All values below are estimates from a machine-learned model of what the named method would give, not calculations or measurements. Some random noise has been added.

Q: What is the surrogate DFT-r2SCAN interfacial segregation energy for In on the Si sublattice at the boundary between SiGe (110) and a film of TiPt₈ (remark: an idealized interface)? A: about -1.4 eV.
For the segregation energy (final minus initial energy as the dopant leaves the semiconductor interior for the best interface site) of an interstitial Co atom at the Si (111) face beneath a layer of Rh₂Si (remark: an idealized interface), surrogate DFT-r2SCAN yields about -3.0 eV.
With the surrogate DFT-r2SCAN functional, the minimum segregation energy (interface minus semiconductor interior, at the most favourable site) for an extra Fe atom between lattice sites at the junction of NiSi₂ and Si (110) (remark: an idealized interface) works out to -1.7 eV.
In surrogate DFT-r2SCAN, the bulk-to-interface segregation energy associated with Al on a host lattice site located at the Ge (001)/Rh (fcc) boundary (remark: an idealized interface) is -1.32 eV.
If surrogate DFT-r2SCAN is used for a single C atom replacing Si at the boundary between Si (111) and a film of Rh₂Si (remark: an idealized interface), the resulting segregation energy per atom (most stable interface position minus a position inside the semiconductor) is -0.7 eV.
Our surrogate DFT-r2SCAN estimate of the segregation energy per dopant atom for an interstitial Ti atom at the buried interface of Ti-covered Si (110) (remark: an idealized interface) is about -3.2 eV.
The entry for one Cr atom in an interstitial position sitting between the PtGe (MnP type) film and the Si (111) surface (remark: an idealized interface) records the surrogate DFT-r2SCAN interface segregation energy as -2.03 eV.
Surrogate DFT-r2SCAN segregation energy (best interface site versus semiconductor bulk, negative values favour pile-up) for substitutional N on the Si site at the plane of contact between Sc₂Pt and Si (001) (remark: an idealized interface): about -3.0 eV.
The surrogate DFT-r2SCAN number for the dopant segregation energy (best interface site relative to the semiconductor interior, negative if the interface is preferred) of the Sn/Si (110) interface with one In atom in place of a host Si atom (remark: an idealized interface) is -1.08 eV.
